Surrogate-model predictions

compound, theory, remark, work of interfacial separation [J m-2]
hexagonal YSi2(10-11)/tetragonal TaAs(101) junction, estimated r²SCAN+rVV10, -, 2.05
tetragonal W5Si3(101)/cubic FeRh(110) junction, estimated r²SCAN+rVV10, -, 3.85
P-3m1 TiTe2(0001) on Fm-3m CaF2(111), estimated r²SCAN+rVV10, this method failed a lab check: work of separation, 0.27
tetragonal Cu2ZnGeS4(001)/hexagonal MgMoN2(10-12) junction, estimated r²SCAN+rVV10, -, 0.73
tetragonal FePt(100)/orthorhombic AlGaN2(010) [wurtzite (10-10)] junction, estimated r²SCAN+rVV10, this method failed a lab check: work of separation, 2.15
cubic KCl(100)/cubic CsBr(110) junction, estimated r²SCAN+rVV10, -, 0.23
cubic Au(100)/tetragonal CaHBr(001) junction, estimated r²SCAN+rVV10, this method failed a lab check: work of separation, 0.35
orthorhombic Co2Si(100)/cubic Ag(110) junction, estimated r²SCAN+rVV10, -, 2.59